ML estimates for materials that may not exist (not simulated directly)

ML-r2SCAN with HSE06 band edges run on Na2MgH4 in I4/mmm, Mg on Na's site (remark: further charges may be stable) finished: (0/-) defect level above the top of the valence band = 3.94 eV
ML-HSE06 run on orthorhombic SrAuScS3 in Pnma, #62, cadmium replacing gold (CdAu) (remark: further charges may be stable) finished: (0/-) defect level above the top of the valence band = 1.26 eV
ML-r2SCAN with HSE06 band edges run on monoclinic Ba3Ca2Si2N6 in C2/c, #15, lithium replacing calcium (LiCa) (remark: further charges may be stable) finished: (0/-) defect level above the top of the valence band = 0.48 eV
ML-r2SCAN with HSE06 band edges run on rhombohedral Sr2Ca(BO3)2 in R-3m, #166, oxygen monovacancy (VO) (remark: further charges may be stable) finished: (0/-) defect level above the top of the valence band = 5.21 eV